These calculated values have been blurred a little, so none is exact

CaF2 in Fm-3m, Ga migration by the interstitial mechanism, fluorite-type, charge +3 by approximate DFT (r2SCAN) (remark: r2SCAN's barrier changed by -0.60 eV from the smaller supercell to the larger, so it may not be converged in the cell's size) -> migration barrier in all three dimensions 1.29 eV
tetragonal titanium(IV) oxide in I41/amd, diffusion of interstitial potassium, anatase, +1 charge state by approximate hybrid DFT (HSE06) -> migration barrier in all three dimensions 0.77 eV
cubic scandium sesquioxide in Ia-3, diffusion of interstitial helium, bixbyite, neutral by approximate DFT (r2SCAN) -> migration barrier in all three dimensions 1.51 eV
cubic elemental rhodium in Fm-3m, diffusion of interstitial boron, fcc by approximate DFT (r2SCAN) -> migration barrier in all three dimensions 2.07 eV
monoclinic hafnium zirconate in Pc, diffusion of interstitial boron, ordered ferroelectric, +3 charge state by approximate DFT (r2SCAN) -> migration energy (E_m) parallel to [1 0 0] 0.68 eV
cubic boron monoarsenide in F-43m, diffusion of interstitial vanadium, zinc-blende, +1 charge state, unpaired electrons: 2 by approximate DFT (r2SCAN) -> migration barrier in all three dimensions 2.78 eV
SiC in F-43m, Mo migration by the interstitial mechanism, 3C, charge +1, unpaired electrons: 1 by approximate DFT (r2SCAN) -> migration barrier in all three dimensions 1.53 eV
hexagonal gallium mononitride in P63mc, vacancy-assisted diffusion of substitutional zirconium on gallium sites, wurtzite, -2 charge state by approximate DFT (r2SCAN) -> migration barrier in all three dimensions 2.27 eV
hexagonal tantalum(III) nitride in P-6m2, vacancy-assisted diffusion of substitutional ruthenium on tantalum sites, WC-type by approximate DFT (r2SCAN) (remark: 2 of the search's elastic bands or relaxations gave no result, which could hide a lower path) -> ΔE_m for migration in the (0 0 1) plane 3.28 eV
cubic germanium in Fd-3m, diffusion of interstitial hydrogen, diamond-cubic, +1 charge state by approximate DFT (r2SCAN) -> migration barrier in all three dimensions 1.02 eV
rhombohedral yttrium oxide fluoride in R-3m, diffusion of interstitial manganese, rhombohedral, +3 charge state, unpaired electrons: 4 by approximate DFT (r2SCAN) (remark: r2SCAN's barrier changed by +0.32 eV from the smaller supercell to the larger, so it may not be converged in the cell's size; In r2SCAN a form with the displaced host atom further from the guest, or the host further rearranged, lies up to 0.4 eV below the lowest compact form; In r2SCAN the search met a form with two or more host atoms on other elements' sites, 2.9 eV under the path's top; The r2SCAN search in 96 sites also met a path whose top is at only about 2.0 eV; The lowest form's or the saddle's largest moves, in the smaller cell and then in HSE06, add up to over 0.8 Å, so HSE06's value is less sure) -> ΔE_m for migration in the (0 0 1) plane 2.6 eV
tetragonal zirconium(IV) silicate in I41/amd, diffusion of interstitial hydrogen, zircon-type, -1 charge state by approximate hybrid DFT (HSE06) -> migration barrier in all three dimensions 0.91 eV
orthorhombic yttrium(III) fluoride in Pnma, diffusion of interstitial titanium, orthorhombic, +2 charge state, unpaired electrons: 2 by approximate DFT (r2SCAN) -> migration energy (E_m) parallel to [0 1 0] 1.14 eV
hexagonal trisilicon tetranitride in P63/m, diffusion of interstitial zinc, β-phase, neutral by approximate DFT (r2SCAN) -> migration energy (E_m) parallel to [0 0 1] 0.15 eV
cubic copper in Fm-3m, vacancy-assisted diffusion of substitutional zirconium on copper sites, fcc by approximate DFT (r2SCAN) -> migration barrier in all three dimensions 0.08 eV
cubic SiGe in F-43m, diffusion of interstitial tantalum, ordered zinc-blende, neutral, unpaired electrons: 1 by approximate DFT (r2SCAN) (remark: If the spin changes on the way, to 3 unpaired electrons, the barrier in r2SCAN could be as low as 2.05 eV; If the spin changes on the way, to 3 unpaired electrons, the barrier in HSE06 could be as low as 2.01 eV) -> migration barrier in all three dimensions 2.71 eV
cubic cadmium(II) telluride in F-43m, diffusion of interstitial vanadium, zinc-blende, +2 charge state, unpaired electrons: 3 by approximate DFT (r2SCAN) (remark: The search reached its limit of time before it had tried every likely hop, so a lower path is likelier than usual; By the program's test, r2SCAN's top is a crossing of two electronic states, and not a smooth saddle) -> migration barrier in all three dimensions 0.76 eV
cubic zinc monosulfide in F-43m, diffusion of interstitial nickel, zinc-blende, +1 charge state, unpaired electrons: 1 by approximate DFT (r2SCAN) (remark: The lowest form's or the saddle's largest moves, in the smaller cell and then in HSE06, add up to over 0.8 Å, so HSE06's value is less sure) -> migration barrier in all three dimensions 0.51 eV
trigonal lanthanum sesquioxide in P-3m1, vacancy-assisted diffusion of substitutional gallium on lanthanum sites, hexagonal, -3 charge state by approximate DFT (r2SCAN) -> ΔE_m for migration in the (0 0 1) plane 1.32 eV
monoclinic hafnium(IV) oxide in P21/c, diffusion of interstitial iron, monoclinic, neutral, unpaired electrons: 2 by approximate DFT (r2SCAN) -> ΔE_m for migration in the (1 0 0) plane 2.04 eV
Al2O3 in R-3c, P migration by the interstitial mechanism, corundum, charge +5 by approximate hybrid DFT (HSE06) (remark: r2SCAN's barrier changed by +0.91 eV from the smaller supercell to the larger, so it may not be converged in the cell's size) -> migration barrier in all three dimensions 3.09 eV
cubic magnesium monoxide in Fm-3m, diffusion of interstitial platinum, rock-salt, +2 charge state by approximate hybrid DFT (HSE06) -> migration barrier in all three dimensions 0.9 eV
monoclinic zirconium(IV) oxide in P21/c, diffusion of interstitial sulfur, monoclinic, -2 charge state by approximate hybrid DFT (HSE06) (remark: r2SCAN's barrier changed by +0.90 eV from the smaller supercell to the larger, so it may not be converged in the cell's size; The r2SCAN search in 240 sites also met a path whose top is at only about 1.1 eV) -> ΔE_m for migration in the (1 0 0) plane 1.6 eV
ZnSe in F-43m, Sn migration by the vacancy mechanism, zinc-blende, on Zn's site, paired with a vacancy of Zn, charge 0 by approximate hybrid DFT (HSE06) -> migration barrier in all three dimensions 0.79 eV